non-crystalline Hf0.73Ti0.17Zr0.05Al0.05O1.975 was studied in ML-r2SCAN+rVV10 (remark: a learned potential made the glass), where its Young's modulus equals 146 GPa. Within ML-r2SCAN+rVV10, non-crystalline Bi0.61Ge0.39O1.695 (remark: a learned potential made the glass) is found to have a Young's modulus of 50.7 GPa. Within ML-r2SCAN+rVV10, non-crystalline Si0.13Sb0.45Se0.42 (remark: a learned potential made the glass) is found to have a Young's modulus of 20.9 GPa. non-crystalline In0.77Sc0.23O1.5 was studied in ML-r2SCAN+rVV10 (remark: a learned potential made the glass), where its Young's modulus equals 113 GPa. amorphous Mg49Y40Ti11 oxide was studied in ML-r2SCAN+rVV10 (remark: a learned potential made the glass), where its Young's modulus equals 118 GPa. non-crystalline Lu0.68Zr0.21Hf0.11O1.66 was studied in ML-r2SCAN+rVV10 (remark: a learned potential made the glass), where its Young's modulus equals 128 GPa. non-crystalline W0.15Ta0.1Si0.75 was studied in ML-r2SCAN (remark: a learned potential made the glass; the modulus is about 15% above a fully relaxed glass's), where its Young's modulus equals 143 GPa. amorphous Ge60Cu24La16 oxide was studied in ML-r2SCAN+rVV10 (remark: a learned potential made the glass), where its Young's modulus equals 69 GPa. Within ML-r2SCAN+rVV10, glassy WO₃-Al₂O₃-SiO₂ (molar ratio 73.4:13:13.6) (remark: a learned potential made the glass) is found to have a Young's modulus of 41.9 GPa. amorphous Si43Ca29Al28 oxide was studied in ML-r2SCAN+rVV10 (remark: a learned potential made the glass), where its Young's modulus equals 79 GPa. Within ML-r2SCAN+rVV10, amorphous Si52B27W21 oxide (remark: a learned potential made the glass) is found to have a Young's modulus of 42.5 GPa. Within ML-r2SCAN, amorphous Nb46Zn43Ni11 (remark: a learned potential made the glass; the modulus is about 15% above a fully relaxed glass's) is found to have a Young's modulus of 117 GPa. non-crystalline Zr0.44Y0.22Lu0.21Si0.13O1.785 was studied in ML-r2SCAN+rVV10 (remark: a learned potential made the glass), where its Young's modulus equals 120 GPa. Within ML-r2SCAN+rVV10, non-crystalline La0.89Bi0.11O1.5 (remark: a learned potential made the glass) is found to have a Young's modulus of 71 GPa. amorphous P39Sn36K14Ti11 oxide was studied in ML-r2SCAN+rVV10 (remark: a learned potential made the glass), where its Young's modulus equals 60 GPa. Within ML-r2SCAN+rVV10, non-crystalline P0.87Sr0.13O2.305 (remark: a learned potential made the glass) is found to have a Young's modulus of 48.5 GPa.